Surrogate-model predictions

| Crystal | Method | Separation work [J/m2] |
|---|---|---|
| SrTl(110) [Pm-3m]/TiSi2(021) [Cmcm] stack | ML-r2SCAN+rVV10 | 1.7 |
| LaAlO3(100) [Pm-3m]/AlP(100) [F-43m] stack | ML-r2SCAN+rVV10 | 2.1 |
| Y3TaO7(010) [C2221]/GdTaO4(001) [P2/c] stack | ML-r2SCAN+rVV10 | 1.7 |
| BaAg5(0001) [P6/mmm]/Mo2N(001) [I41/amd] stack | ML-r2SCAN+rVV10 | 2 |
| P63/mmc Nb2GaC(10-10) on R-3m Bi(01-12) | ML-r2SCAN+rVV10 | 1.5 |
| P42/mnm RuO2(110) on P6322 Ni3N(11-21) | ML-r2SCAN+rVV10 | 2.5 |
| TaSe3(001) [P21/m]/InTe(110) [Fm-3m] stack | ML-r2SCAN+rVV10 | 0.5 |
| MgPd(110) [Pm-3m]/CuTe(001) [Pmmn] stack | ML-r2SCAN+rVV10 | 1 |